{"formula": "Cu(111)/Bi2O3(−101) interface", "xc": "ML-r²SCAN+rVV10 with HSE06 band edges", "electron Schottky barrier [eV]": 1.50}
{"formula": "Ag(001) on GeO2(110) (rutile structure)", "xc": "ML-r²SCAN+rVV10 with HSE06 band edges", "electron Schottky barrier [eV]": 0.42}
{"formula": "Cd(0001)/BaWO4(101) interface", "xc": "ML-r²SCAN+rVV10 with HSE06 band edges", "electron Schottky barrier [eV]": 2.48}
{"formula": "Al(111)/LaInO3(010) interface", "xc": "ML-r²SCAN+rVV10 with HSE06 band edges", "electron Schottky barrier [eV]": 1.11}